# Predictions of a model fitted to DFT for known or invented materials (not first-principles results)

Calculations on HgPb7Se2S3 (P4/mmm) with ML-r2SCAN+rVV10 yield a predicted band gap of 0.00 eV.

Calculations on CaLaIr10Sb2 (R-3) with ML-r²SCAN yield a plasma frequency of 2.31 eV.

With ML-r2SCAN with HSE06 band edges, we obtain for VSn2 deposited on β-Ga2O3(100) (remark: this method failed a lab check) a Schottky barrier Φ_n of 0.66 eV.

Calculations on Al21.8Si17.2O48.8N12.2 glass with ML-r²SCAN (remark: a learned potential made the glass) yield an energy of formation per atom of -2.59 eV/atom.

With ML-RPBE, we obtain for the Ni9AlSb2 (1 1 1) surface (P4/mmm) a RPBE ΔE_ads(*H) of -0.74 eV.

Calculations on PbSnCr2O8 (P-3m1) with ML-r²SCAN yield an effective mass (holes) of 3.7 m_0.

Calculations on Li2MnSiO4 (Pna2_1) (absolute temperature 300 K) with ML-r2SCAN+U yield a κ_L (isotopically pure) of 8.0 W/m·K.

Calculations on vacancy-mediated sulfur self-diffusion in YS2 (P6/mmm) (path: the easiest) with ML-r2SCAN on a learned potential's paths yield a migration barrier of 0.59 eV.

Calculations on AlSiTe3 (Pa-3) (temperature: 300) with ML-r2SCAN+D4 yield a lattice contribution to the thermal conductivity at 300 K (directional average, single isotope per element, r2SCAN + BTE) of 2.47 W/m·K.

Calculations on Sn18.3In11.8Na10.5O59.4 glass with ML-r2SCAN+rVV10 (remark: a learned potential made the glass) yield a dens. of 5.92 g cm⁻³.

With ML-r²SCAN, we obtain for the CaYAl3O7 (1 0 0) surface (P2_1) an ionisation energy of 4.78 eV.

Calculations on gallium-silicon-selenium-sulfur glass (20 at.% Ga, 36 at.% Si, 16 at.% Se and 28 at.% S) with ML-r2SCAN+D3 (remark: a learned potential made the glass) yield a predicted bandgap without tail states of 1.84 eV.

With ML-r²SCAN, we obtain for the Al3GaGeS7 (1 0 0) surface (Pc) a hydrogen adsorption energy calculated with the r²SCAN functional of 0.78 eV.

With ML-r2SCAN with HSE06's shift, we obtain for Nb10.7Zr8.4Ti8.1La5.2O67.6 glass (remark: a learned potential made the glass; this method failed a lab check) a predicted optical band gap E_g from the Tauc plot of 4.31 eV.

With ML-r2SCAN, quasi-harmonic to first order, we obtain for Cs2K2Rb3Te3F13 (I-4) a mean linear thermal expansion coefficient at 300 K from r2SCAN of 31.7 ×10⁻⁶ K⁻¹.

With ML-r2SCAN+rVV10 with HSE06 band edges, we obtain for a sulfur antisite on the tin site (SSn) in SnS2 (P-3m1) (growth conditions most conducive to defect formation) (remark: further charges may be stable) a ΔH_f (E_F = E_VBM + E_g/2) of 1.76 eV.

With ML-r²SCAN, we obtain for a TiN electrode on amorphous HfO2 (remark: a learned potential made the glass) a work of adhesion W_ad for rigid separation of 2.20 J/m².

With ML-r2SCAN+rVV10, we obtain for the Ta3Sn2 (1 1 1) surface (P4/mbm) an E_vac − E_F of 4.40 eV.

With ML-r²SCAN, we obtain for Bi/Ga site exchange in Rb2Bi2Ga2O7 (P-3m1) (charge: 0) a swap energy ΔE_swap for two nearby atoms of 2.06 eV.

Calculations on a bilayer of YSe3 with ML-r2SCAN+rVV10 (remark: this method failed a lab check) yield a reversible work of separation per unit interface area of 0.372 J/m².

Calculations on In46.8O19.1N34 glass with ML-r2SCAN+rVV10 (remark: a learned potential made the glass) yield a dens. of 6.85 g cm⁻³.

Calculations on CoNiAs (F-43m) with ML-r²SCAN yield a shear modulus of elasticity of 67 GPa.

Calculations on amorphous Fe59In32Sn9 oxide with ML-r2SCAN+rVV10 (remark: a learned potential made the glass) yield a Young modulus of 108 GPa.

Calculations on KAlSe3 (Aea2) with ML-r²SCAN yield an average electron effective mass of 0.98 m_0.